Machine-learning estimates, not calculations

According to ML-predicted HSE06, a complex of a scandium-for-hafnium substitution and a sulfur-for-oxygen substitution in HfO₂ [Pca2₁] has a pair binding energy for (S(O)–Sc(Hf))⁺¹ from S(O)⁺² + Sc(Hf)⁻¹ (> 0 is attractive) of 0.81 eV.
At the surrogate HSE06 level, a complex of an oxygen-for-nitrogen substitution and a lithium-for-boron substitution in c-BN shows a pair binding energy for (Li(B)–O(N))⁻¹ from Li(B)⁻² + O(N)⁺¹ (> 0 is attractive) of 3.14 eV.
According to ML-HSE06, a complex of a tantalum-for-hafnium substitution and a lithium-for-zirconium substitution in HfO₄Zr [Pc] (alloy with ordered site occupancy) has a pair binding energy for neutral defects (> 0 is attractive) of 3.98 eV.
At the ML-estimated HSE06 level, a complex of a rhenium-for-indium substitution and a gallium-on-zinc antisite in GaInO₄Zn [P2/m] (alloy with ordered site occupancy) shows a pair binding energy for EF = Ev + Eg/2 (> 0 is attractive) of -0.85 eV.